In place of calculations or measurements, all entries below give a machine-learned model's estimate of what the named method would yield. Some random noise has been added.

Question: For the HfGe/SiGe(001) heterointerface hosting a single Ti interstitial (remark: an idealized interface), what is the interfacial segregation energy in ML-predicted r2SCAN? Answer: -2.0 eV.
For a single Zr interstitial at the interface of NbSi2 on SiGe(001) (remark: an idealized interface), the interface segregation energy at the ML-predicted r2SCAN level of theory is -2.44 eV.
The ML-predicted r2SCAN value of the segregation energy per dopant atom for the Al_Ge substitutional defect where Tl meets Ge(110) (remark: an idealized interface) is -0.47 eV.
ML-predicted r2SCAN | Ni at an interstitial site sitting between the Nb film and the Ge(111) surface (remark: an idealized interface) | segregation energy per atom (most stable interface position minus a position inside the semiconductor) | about -2.30 eV
Modelling one Al atom in place of a host Si atom at the PdGa5/Si(001) interface (remark: an idealized interface) with ML-predicted r2SCAN, one finds that the interface segregation energy (lowest-energy interface site minus semiconductor bulk site) is -1.8 eV.
At the ML-predicted r2SCAN level, the interface segregation energy (lowest-energy interface site minus semiconductor bulk site) for a single Ni interstitial at the buried interface of LaGe-covered Si(110) (remark: an idealized interface) is about -1.79 eV.
[ML-predicted r2SCAN] The interface segregation energy for the Zn/Si(111) heterointerface hosting the Li interstitial (remark: an idealized interface) is -0.3 eV.
For S at a site normally held by Si where CoSi2 meets SiGe(001) (remark: an idealized interface), the segregation energy (dopant energy at the best interface site minus that inside the semiconductor) at the ML-predicted r2SCAN level of theory is -2.43 eV.
If you need the segregation energy (negative when the best interface site is more stable than a site inside the semiconductor) for one Pt atom in an interstitial position where PtSn2 meets Si(001) (remark: an idealized interface), ML-predicted r2SCAN gives -1.52 eV.
For the dopant segregation energy (positive if the dopant prefers the semiconductor interior to every interface site) for the ZrCu5/Si(111) heterointerface hosting the Ta_i defect (remark: an idealized interface), the ML-predicted r2SCAN value is -2.35 eV.
The ML-predicted r2SCAN dopant segregation energy for substitutional B placed at the Mg (hcp)-on-SiGe(001) interface (remark: an idealized interface) is -0.75 eV.
Applied to Sc at an interstitial site at the interface of Si(001) with an overlayer of ZrOs (remark: an idealized interface), ML-predicted r2SCAN gives the interface segregation energy as about -2.7 eV.
Turning to the Sc interstitial placed at the TiSi-on-Ge(110) interface (remark: an idealized interface), the ML-predicted r2SCAN solute segregation energy (energy with the dopant at its preferred interface site less that with it in the semiconductor) amounts to -2.1 eV.
